compound  functional  remark  Vth shift [V]
amorphous SiO₂/HfO₂ with a mixed-oxide dipole layer (50% Mg, 50% Sr, 10.9×10¹⁴ cations/cm²)  ML-r2SCAN meta-GGA  a learned potential made the glass; this method failed a lab check; the HfO2 is largely crystalline  -0.82